Predictions of a model fitted to DFT for possibly hypothetical materials

CeO2 (111) with a Ti (0001) overlayer; ML-r²SCAN+rVV10 with HSE06 band edges; n-SBH 0.67 eV
BaO (001) with a K (110) overlayer; ML-r²SCAN+rVV10 with HSE06 band edges; n-SBH 0.66 eV